Estimates from a network trained on simulations:

bismuth aluminum telluride (BiAl2Te4) [No. 10], (310) surface by ML-r2SCAN meta-GGA -> VBM depth below vacuum 5.29 eV
RbNa2AsSe4(100) [No. 121] by ML-r²SCAN+rVV10 -> VBM depth below vacuum 5.81 eV
Ta3V3Zn4Fe2O22(112) [No. 2] by ML-r²SCAN+U -> VBM depth below vacuum 7.23 eV
cesium iridium hydride (Cs3IrH6) [No. 225], (111) surface by ML-r2SCAN meta-GGA -> VBM depth below vacuum 3.08 eV
manganese tin oxide (Mn2SnO4) [No. 74], (011) surface by ML-r²SCAN+U+rVV10 -> VBM depth below vacuum 4.29 eV
Rb2SiP4O13(001) [No. 2] by ML-r²SCAN+U -> VBM depth below vacuum 6.48 eV
ScTiO3F [P4/m], (100) surface by ML-r2SCAN meta-GGA -> VBM depth below vacuum 7.67 eV
Ga4Si3O12 [C2/m], (20-1) surface by ML-r2SCAN meta-GGA -> VBM depth below vacuum 8.29 eV
SbOF2(100) [No. 8] by ML-r²SCAN+rVV10 -> VBM depth below vacuum 7.91 eV
InB2N3(10-10) [No. 186] by ML-r2SCAN meta-GGA -> VBM depth below vacuum 4.84 eV
K2Li2SeS [P4mm], (001) surface by ML-r2SCAN meta-GGA -> VBM depth below vacuum 2.70 eV
Mn2GeS4 [Pnma], (100) surface by ML-r2SCAN meta-GGA -> VBM depth below vacuum 5.85 eV